compound, space group, functional, "ωp,max [eV]"
SrLaPd2, No. 38, ML-r2SCAN, 4.34